ML estimates for known or invented materials (not first-principles results)

LaSc0.75Y0.25O3/LaScO3 on KTaO3(001) by an ML model of a dielectric-dependent hybrid + SOC (remark: this method failed a lab check) => CBO (LaScO3 relative to LaSc0.75Y0.25O3) -0.15 eV
NaSbO3/BiGaO3 heterojunction on GdScO3(001) by an ML model of a dielectric-dependent hybrid + SOC (remark: this method failed a lab check) => CBO (BiGaO3 relative to NaSbO3) 1.75 eV
KNbO3/SrHfO3 heterojunction on LaScO3(001) by an ML model of a dielectric-dependent hybrid + SOC (remark: this method failed a lab check) => CBO (SrHfO3 relative to KNbO3) 3.02 eV
β-Al1.25In0.25Ga0.5O3/β-Al0.75In0.25GaO3 heterojunction on β-Al0.25Ga1.75O3(001) by an ML model of a dielectric-dependent hybrid + SOC (remark: this method failed a lab check) => CBO (β-Al0.75In0.25GaO3 relative to β-Al1.25In0.25Ga0.5O3) -0.23 eV
PbTiO3/K0.5Na0.5TaO3 heterojunction on SrSnO3(001) by an ML model of a dielectric-dependent hybrid + SOC (remark: this method failed a lab check) => CBO (K0.5Na0.5TaO3 relative to PbTiO3) 0.34 eV
LaAl0.5Sc0.5O3/SrZr0.25Ti0.75O3 heterojunction on NaTaO3(001) by an ML model of a dielectric-dependent hybrid + SOC (remark: this method failed a lab check) => CBO (SrZr0.25Ti0.75O3 relative to LaAl0.5Sc0.5O3) -2.70 eV
β-Al1.5Ga0.5O3/β-Al0.25In0.5Ga1.25O3 heterojunction on β-Al0.25In0.25Ga1.5O3(−201) by an ML model of a dielectric-dependent hybrid + SOC (remark: this method failed a lab check) => CBO (β-Al0.25In0.5Ga1.25O3 relative to β-Al1.5Ga0.5O3) -1.15 eV
β-Al0.75In0.5Ga0.75O3/β-AlGaO3 heterojunction on β-AlGaO3(001) by an ML model of a dielectric-dependent hybrid + SOC (remark: this method failed a lab check) => CBO (β-AlGaO3 relative to β-Al0.75In0.5Ga0.75O3) 1.04 eV
Sr0.5Pb0.5HfO3/BaSnO3 on LaScO3(001) by an ML model of a dielectric-dependent hybrid + SOC (remark: this method failed a lab check) => CBO (BaSnO3 relative to Sr0.5Pb0.5HfO3) -2.18 eV
PbTiO3/Ba0.5Sr0.5TiO3 heterojunction on K0.5Ag0.5NbO3(001) by an ML model of a dielectric-dependent hybrid + SOC (remark: this method failed a lab check) => CBO (Ba0.5Sr0.5TiO3 relative to PbTiO3) 0.02 eV
BiAl0.25Lu0.75O3/PbSnO3 on BiScO3(001) by an ML model of a dielectric-dependent hybrid + SOC (remark: this method failed a lab check) => CBO (PbSnO3 relative to BiAl0.25Lu0.75O3) -0.74 eV
LaAl0.25Lu0.75O3/La0.5Y0.5Ga0.5Sc0.5O3 heterojunction on SrZr0.75Sn0.25O3(001) by an ML model of a dielectric-dependent hybrid + SOC (remark: this method failed a lab check) => CBO (La0.5Y0.5Ga0.5Sc0.5O3 relative to LaAl0.25Lu0.75O3) -0.43 eV